{"formula": "UV2O8", "sg": "Pnma, No. 62", "xc": "ML-DFT (r2SCAN)", "effective mass of electrons [m₀]": 14.0}
{"formula": "amorphous SiO2/HfO2 with a mixed-oxide dipole layer (75% Tl, 25% Sc)", "xc": "ML-DFT (r2SCAN)", "remark": "a learned potential made the glass; this method failed a lab check; the HfO2 is largely crystalline", "ΔVt [V]": -1.001}
{"formula": "single-layer WSi2N4 on a TiSe2 electrode", "xc": "ML-r²SCAN+rVV10", "rigid work of separation [J/m2]": 0.29}
{"formula": "OCa", "sg": "F-43m", "case": "neutral Ca vacancy, Ca-rich", "xc": "ML-DFT (r2SCAN)", "E_form [eV]": 8.74}
{"formula": "PdCu3/AlGaAs2 (001) stack", "xc": "ML-DFT (r2SCAN)", "interface energy E_int [J/m2]": 0.72}
{"formula": "Mg2SnSe4", "sg": "Cmmm, No. 65", "case": "neutral missing selenium atom, Se-rich growth conditions", "xc": "ML-r²SCAN+rVV10", "E_form [eV]": 1.85}
{"formula": "amorphous 96Al2O3–4La2O3 (mol%)", "xc": "ML-r²SCAN+rVV10", "remark": "a learned potential made the glass", "mass density [g/cm^3]": 3.35}
{"formula": "Ga2Ge2O7 (021)", "sg": "C2/c, No. 15", "xc": "ML-RPBE", "adsorption energy of OH calculated with the RPBE functional [eV]": 1.70}
{"formula": "Zn", "sg": "Im-3m, No. 229", "case": "isolated Sn impurity", "xc": "ML-DFT (r2SCAN)", "enthalpy of dissolution of the solute from its elemental form [eV]": 0.88}
{"formula": "LiAlS2", "sg": "Pna21", "case": "(120) surface", "xc": "ML-DFT (r2SCAN)", "surface energy [J/m2]": 0.64}
{"formula": "Ti3V5O16 (111)", "sg": "Cm, No. 8", "xc": "ML-DFT (r2SCAN)", "surface energy [J/m2]": 0.78}
{"formula": "Sb (0001) in contact with Pd2Si (0001)", "xc": "ML-r²SCAN+rVV10", "remark": "this method failed a lab check", "interfacial work of separation [J/m2]": 1.24}